# Properties predicted by machine learning for known or invented materials (not first-principles results)

ML-r²SCAN with HSE06 band edges run on Mg₆S₈Ti (space group Fm3̄m), hydrogen at an interstitial site (remark: further charges may be stable) finished: transition level above valence band (+1/0) = 2.01 eV
ML-r²SCAN+U run on CuAg2O4 (space group P4122) finished: formation energy = -0.30 eV/atom
ML-r²SCAN run on CaIr₂O₆Pt (space group Cmmm), neutral oxygen vacancy, O-rich conditions finished: formation energy = 3.39 eV
ML-r²SCAN run on AlCoNi₄(101) surface (space group Pmmm) finished: surface energy = 2.31 J/m2
ML-r²SCAN with HSE06's shift run on amorphous Hf₃₃.₁Sc₂.₉O₅₁.₂N₁₂.₈ (remark: a learned potential made the glass; this method failed a lab check) finished: predicted Tauc gap = 3.93 eV
ML-r²SCAN run on AlBe₂O₄Sc (space group P3̄m1) finished: mean lattice thermal conductivity with one isotope of each element at 300 K by the Boltzmann equation in r2SCAN = 31.6 W/(m K)
ML-r²SCAN+rVV10 run on amorphous Zr₁₆.₇La₉.₁Hf₉.₁O₆₅.₂ (remark: a learned potential made the glass) finished: density = 6.69 g/cm³
ML-r²SCAN+U run on CoHfO₆Sc₂ (space group Ibca) finished: shear modulus = 76 GPa
ML-r²SCAN+rVV10 with HSE06 band edges run on Pa-3 PdAs2(100) on Fm-3m Li2Te(111) (remark: this method failed a lab check) finished: electron barrier = 2.17 eV
ML-HSE06+SOC run on In₀.₁₂₅Al₀.₂₅Ga₀.₆₂₅Sb/CdSTe (Te content 87.5%) heterostructure grown on In₀.₇₅Al₀.₂₅As₀.₃₁₂₅P₀.₁₂₅Sb₀.₅₆₂₅(110) (remark: this method failed a lab check) finished: electron barrier from the first layer into the second = -0.16 eV
ML-r²SCAN run on GdInO₃ (space group Pnma), single In ↔ Gd site swap, charge: 0 finished: energy to exchange two nearby atoms = 1.40 eV
ML-r²SCAN run on Cs₄F₁₅GeLaSr₂ (space group P1̄), at T = 300 K finished: isotopically pure lattice thermal conductivity = 0.65 W/(m K)
ML-RPBE run on B₈IIn₈(001) surface (space group C2/m) finished: adsorption energy of OH by RPBE = 0.12 eV
ML-r²SCAN+rVV10 run on NaCl(100) covered by IrGe(001) (remark: this method failed a lab check) finished: work of separation = 0.34 J/m²
ML-r²SCAN run on Ti3BN2 (space group Immm), (010) surface finished: surface energy = 1.61 J/m2
ML-r²SCAN+rVV10 run on MoNb₂Se₄Te₂ (space group P3m1) finished: formation energy = -0.72 eV/atom
ML-r²SCAN+rVV10 with HSE06 band edges run on VN(100)/CrBr₃(0001) (remark: this method failed a lab check) finished: electron barrier = 0.57 eV
ML-r²SCAN+rVV10 run on Al₅Nb₃O₁₂ (space group P6₃/mmc) finished: mean electron effective mass = 2.70 m_e
ML-HSE06 run on AsBe₃Sb₃Se₁₂ (space group P1) finished: electronic permittivity = 8.6
ML-r²SCAN run on Ag₄Bi₃IrLa₈O₂₄ (space group Cm) finished: predicted band gap = 0.24 eV
an ML model of a dielectric-dependent hybrid+SOC run on β-Ga₂O₃/β-(Al₀.₇₅Ga₀.₂₅)₂O₃ heterostructure grown on β-Ga₂O₃(010) (remark: this method failed a lab check) finished: hole barrier from the first layer into the second = 0.13 eV
ML-r²SCAN run on Al₂Ir₃V₃ (space group R3̄m) finished: formation energy = -0.72 eV/atom
ML-HSE06 run on Sr4Se3S (space group R-3m), Sr vacancy (remark: further charges may be stable) finished: transition level above valence band (+1/0) = 0.21 eV
ML-r²SCAN+rVV10 with HSE06 band edges run on Pd(001)/rock salt-structured MgO(110) stack finished: electron barrier = 3.63 eV